Within ML-r2SCAN, a dilute Sr solute in W (Pm-3n) is found to have an enthalpy of dissolution of the solute from its elemental form of 6.52 eV.
tetragonal K₄SeCl₂ (I4̄m2, No. 119) was studied in ML-r2SCAN+rVV10, where its elastic shear modulus equals 7.7 GPa.
Within ML-r2SCAN, cubic MnFe₁₂ (321) (Im3̄, No. 204) is found to have an E_surf of 2.39 J/m^2.
LuAl on HfSiO₄ was studied in ML-r2SCAN (remark: a learned potential made the glass), where its unrelaxed work of separation equals 2.52 J/m^2.